Estimates, from a fitted model

ML-estimated band gap [eV]
In0.94Ga0.06As: 0.46
As0.04P1.96S3: 3.0
Bi0.7Ga0.3CuSeTe (I-42d, no. 122): 0.46
GaAgSnSe4 (Fdd2, no. 43): 1.6
Li2Ge3(SeO3)4: 4.8
In0.24Ga0.76As: 1.1
FeC2(ON)2: 3.4
In0.2Ga0.7As0.3P0.8: 1.9
Cu2ZnSn0.3Si0.7S4: 2.3
CsHo7Se11: 1.7
Fe2GeO0.3S2.7: 0.55
Tl2Hg2.76Cd0.24Se4: 1.5
Ag2EuSiTe4: 1.3
Pb0.12Sr1.88TiO3F2 (P4/nmm, no. 129): 3.3
LiTl4ZnCl7: 4.0
Bi1.98Pb0.02Se0.98S0.74Te1.22: 0.36